formula & space group & case & method & remark & result \\
\hline
monoclinic InLi5S4 & P21/m, #11 & - & ML-r2SCANh & - & energy of formation -1.33 eV/atom \\
InAs & P63mc & Eu on In's site & ML-DD-RSH-CAM & further charges may be stable & transition level above valence band (+1/0) 0.01 eV \\
orthorhombic AgRh2Sc8 & Imm2, #44 & - & ML-DFT (r2SCAN) & - & plasma frequency 1.64 eV \\
Y3Zr(PO4)4 & P1 & - & ML-DFT (r2SCAN) & - & estimated band gap 1.20 eV \\